Learned estimates of DFT results for possibly hypothetical materials (not first-principles results):

L21 SnNi$_2$Zr, neutral Ni-site vacancy, Ni-rich chemical potentials by ML-DFT-r2SCAN → formation energy 0.12 eV
TaFrSiS$_5$ (P$\bar{1}$, triclinic), neutral S-site vacancy, S-rich chemical potentials by ML-r2SCAN+rVV10 → formation energy 1.50 eV
Hg$_{23}$La$_6$Sb (Fm$\bar{3}$m, cubic), neutral La-site vacancy, La-rich chemical potentials by ML-DFT-r2SCAN → formation energy 3.06 eV
HfIrAs (P-62m), neutral Hf vacancy, Hf-rich by ML-DFT-r2SCAN → formation energy 1.93 eV
MoS$_7$ (P$\bar{6}$m2, hexagonal), neutral S-site vacancy, S-rich chemical potentials by ML-DFT-r2SCAN → formation energy 0.64 eV
Ca$_{21}$Mn$_8$C$_{12}$Bi$_7$ (Fm$\bar{3}$m, cubic), neutral Bi-site vacancy, Bi-rich chemical potentials by ML-DFT-r2SCAN → formation energy 3.11 eV
Ba2NiAgPO3 (P4/nmm), neutral O vacancy, O-rich by ML-DFT-r2SCAN → formation energy 4.40 eV
ZnSCN (R3m, rhombohedral), neutral C-site vacancy, C-rich chemical potentials by ML-DFT-r2SCAN → formation energy 1.54 eV
KLaO$_2$ (R$\bar{3}$m, rhombohedral), neutral O-site vacancy, O-rich chemical potentials by ML-DFT-r2SCAN → formation energy 6.87 eV
V$_4$NaO$_{10}$ (Cm, monoclinic), neutral O-site vacancy, O-rich chemical potentials by ML-DFT-r2SCAN → formation energy 1.82 eV
LiNiSi2O6 (P21/c), neutral O vacancy, O-rich by ML-r2SCAN+rVV10 → formation energy 1.75 eV
Zn$_6$Ta$_{12}$Y$_3$Sb$_2$Te$_{16}$ (P6$_3$/mmc, hexagonal), neutral Ta-site vacancy, Ta-rich chemical potentials by ML-r2SCAN+rVV10 → formation energy 1.30 eV
Sn$_7$Ti$_6$O$_{26}$ (P2$_1$/c, monoclinic), neutral O-site vacancy, O-rich chemical potentials by ML-DFT-r2SCAN → formation energy 3.89 eV
TiLi$_2$SeO$_6$ (Pnn2, orthorhombic), neutral O-site vacancy, O-rich chemical potentials by ML-DFT-r2SCAN → formation energy 1.60 eV
Ga$_3$CaNaP$_4$ (P222$_1$, orthorhombic), neutral P-site vacancy, P-rich chemical potentials by ML-DFT-r2SCAN → formation energy 2.53 eV
Re$_5$La$_3$O$_{22}$ (R$\bar{3}$, rhombohedral), neutral O-site vacancy, O-rich chemical potentials by ML-DFT-r2SCAN → formation energy 3.94 eV
ZrV5P3 (P21/m), neutral V vacancy, V-rich by ML-r2SCAN+rVV10 → formation energy 1.56 eV
Sb$_2$SSe$_2$ (R3m, rhombohedral), neutral S-site vacancy, S-rich chemical potentials by ML-r2SCAN+rVV10 → formation energy 1.65 eV
Ta4AlC2 (Cmcm), neutral C vacancy, C-rich by ML-DFT-r2SCAN → formation energy 2.05 eV
Mg3ZnO4 (Cm), neutral Zn vacancy, Zn-rich by ML-DFT-r2SCAN → formation energy 6.76 eV
CuV4O11 (Cm), neutral O vacancy, O-rich by ML-DFT-r2SCAN → formation energy 1.78 eV
InAg$_2$Sr (Fm$\bar{3}$m, cubic), neutral In-site vacancy, In-rich chemical potentials by ML-DFT-r2SCAN → formation energy 1.22 eV
NbCuAg$_2$Te$_4$ (P$\bar{4}$2m, tetragonal), neutral Te-site vacancy, Te-rich chemical potentials by ML-r2SCAN+rVV10 → formation energy 3.15 eV
Zn$_2$V$_3$Hf$_6$Ca$_6$O$_{23}$ (Fm$\bar{3}$m, cubic), neutral O-site vacancy, O-rich chemical potentials by ML-DFT-r2SCAN → formation energy 6.06 eV
Zr$_5$Ba$_2$O$_9$ (P4/mmm, tetragonal), neutral Zr-site vacancy, Zr-rich chemical potentials by ML-DFT-r2SCAN → formation energy 1.88 eV
W$_{21}$Sc$_2$N$_{26}$ (I4$_1$/acd, tetragonal), neutral N-site vacancy, N-rich chemical potentials by ML-DFT-r2SCAN → formation energy 0.57 eV
InMn$_2$N (P6$_3$/mmc, hexagonal), neutral In-site vacancy, In-rich chemical potentials by ML-DFT-r2SCAN → formation energy 0.84 eV
Al7Ga6Ir4Pt2 (Cmce), neutral Pt vacancy, Pt-rich by ML-DFT-r2SCAN → formation energy 2.55 eV
Sn$_2$YLaCa$_6$Ba$_2$ (P$\bar{3}$m1, trigonal), neutral La-site vacancy, La-rich chemical potentials by ML-DFT-r2SCAN → formation energy 0.95 eV
SnFe$_2$MnF$_{10}$ (C2/c, monoclinic), neutral F-site vacancy, F-rich chemical potentials by ML-r2SCAN+U → formation energy 4.66 eV
CsErAg6GeMoO10 (I41/amd), neutral Ag vacancy, Ag-rich by ML-DFT-r2SCAN → formation energy 0.66 eV
In$_4$Mg$_3$ (I4/mmm, tetragonal), neutral Mg-site vacancy, Mg-rich chemical potentials by ML-DFT-r2SCAN → formation energy 0.45 eV